Surrogate-model predictions (not simulated directly).

Task: estimate the ML-r²SCANh result for monoclinic Ga1 O3 Rh1 (P21, No. 4).
Answer: electronic permittivity 5.92

Task: estimate the ML-HSE06 result for cubic C2 Ge1 O6 (Pa-3, No. 205).
Answer: electronic permittivity 2.67

Task: estimate the ML-r²SCAN and r²SCAN+rVV10 result for orthorhombic Hg1 K2 Se2 (Pbam, No. 55).
Answer: electronic permittivity 4.09

Task: estimate the ML-HSE06 result for monoclinic Gd1 Nb1 O4 (P2/c, No. 13).
Answer: electronic permittivity 4.39

Task: estimate the ML-HSE06 result for CaLa2VTe2Mo3O18 (C2).
Answer: electronic permittivity 4.20

Q: What does ML-HSE06 give for triclinic Ge2 I2 O15 W4 (P1, No. 1)?
A: The electronic permittivity is 4.90.

Task: estimate the ML-r²SCAN result for trigonal Ba1 Mg2 Sb2 (P-3m1, No. 164).
Answer: electronic permittivity by r2SCAN 8.8

Q: What does ML-r²SCAN give for monoclinic Lu7 O12 Sc1 (C2/c, No. 15)?
A: The electronic permittivity is 3.88.

Q: What does ML-HSE06 give for hexagonal Se2 Tl2 (P-62m, No. 189)?
A: The electronic permittivity is 9.8.

Q: What does ML-r²SCAN give for orthorhombic Ca1 Mg3 O4 (Cmmm, No. 65)?
A: The electronic permittivity is 3.20.

Q: What does ML-r²SCAN give for triclinic Ba5 Nb3 O18 Rb3 Ti2 (P1, No. 1)?
A: The electronic permittivity by r2SCAN is 3.85.

Q: What does ML-r²SCAN give for orthorhombic Al2 Lu1 O6 Y1 (Pmc21, No. 26)?
A: The electronic permittivity by r2SCAN is 3.84.